compound; symmetry; method; result
Co9InIrNi24; No. 63; ML-r2SCAN meta-GGA; plasma frequency 4.53 eV
BiIr4Sr; No. 216; ML-r2SCAN meta-GGA; plasma frequency 3.39 eV
CoSe5Ta4; No. 12; ML-r2SCAN meta-GGA; plasma frequency 1.82 eV
Sr4GeAu; P21/m; ML-r2SCAN meta-GGA; plasma frequency 1.69 eV
Ba16CoFeGa4; No. 52; ML-r2SCAN meta-GGA; plasma frequency 0.99 eV
Cu2Ge2LiMgPd2; No. 166; ML-r2SCAN meta-GGA; plasma frequency 6.77 eV
Ca3Cu8Ga28LaY8; No. 59; ML-r2SCAN meta-GGA; plasma frequency 2.88 eV
Cu3Hf2P8Zr2; No. 216; ML-r2SCAN meta-GGA; plasma frequency 3.11 eV
BPd6Zr2; No. 164; ML-r2SCAN meta-GGA; plasma frequency 3.58 eV
Ge4S5; No. 87; ML-r²SCAN+rVV10, from the Fermi surface; mean plasma frequency 4.17 eV
BaAu3Si2; Pnma; ML-r2SCAN meta-GGA; plasma frequency 3.04 eV
NNbTiZr2; No. 123; ML-r2SCAN meta-GGA; plasma frequency 4.32 eV
MgZn; No. 221; ML-r2SCAN meta-GGA; plasma frequency 9.15 eV
GaSn2Ti3; No. 164; ML-r2SCAN meta-GGA; plasma frequency 2.89 eV
Al2C8Mn3Ti9; No. 25; ML-r2SCAN meta-GGA; plasma frequency 2.17 eV
In8Sn2Ta; No. 12; ML-r2SCAN meta-GGA; plasma frequency 4.26 eV